ML-DFT-r2SCAN gives Sc at infinite dilution in Ga (I4/mmm) an enthalpy of solution from the pure element of -1.5 eV.
ML-DFT-r2SCAN predicts that Zr at infinite dilution in Ir (Fm-3m) has an enthalpy of solution from the pure element of -2.3 eV.